Properties predicted by machine learning for known or invented materials (not simulated directly)

ML-r2SCAN gives Ca2GaGe2 (C2/m) an interband ε2 (1.25 eV) of 16.7.